formula & space group & system & method & E$_{ad}$ of N using RPBE [eV] \\
\hline
Ge$_2$La$_4$NiPd & P-1 & (21-1) surface plane & ML-RPBE & -1.5 \\